tetragonal Li$_2$GeI$_6$ (No. 136) was studied in ML-r2SCAN, where its stiffness matrix element C$_{12}$ equals 13 GPa.
BeSe (P63/mmc) was studied in ML-r2SCAN, where its conduction-band effective mass along c equals 0.277 m_0.
Within ML-r2SCAN+rVV10, tetragonal SrLa$_2$Bi$_7$Pt$_2$ (No. 107) is found to have an interband contribution to ε$_2$ at 1.25 eV of 25.8.
tetragonal Ag$_3$Hg$_2$Ga$_3$Te$_8$ (No. 81) (absolute temperature 300 K) was studied in ML-r2SCAN+rVV10, where its mode-heat-capacity-weighted average anharmonic linewidth as a percentage of frequency equals 5.14.
Within ML-r2SCAN+U, triclinic Sr$_6$Nb$_3$In$_2$Fe$_5$O$_{24}$ (No. 2) (absolute temperature 300 K) is found to have a phonon frequency at which cumulative κ$_{lat}$ reaches 50% of the total of 56.9 cm^-1.
triclinic AuSb(PO$_4$)$_2$ (No. 1) was studied in ML-r2SCAN, where its highest Γ-point LO phonon wavenumber equals 1268 cm^-1.
rhombohedral Ca$_7$ScIr$_{12}$Au$_4$ (No. 160) was studied in ML-r2SCAN, where its reflectance at 450 nm equals 61.1 %.
monoclinic TiPt$_2$Cu$_2$ (No. 12) was studied in ML-r2SCAN, where its stiffness matrix element C$_{33}$ equals 296 GPa.